Crystal; Symmetry; System; Functional; Result
SiGeSe2S2; Fd-3m, #227; (100) surface; ML-r2SCAN meta-GGA; ionisation energy 5.9 eV
Sc2ZnNi5Te3S9; C2/m, #12; -; ML-HSE06 hybrid DFT; predicted band gap 0.0 eV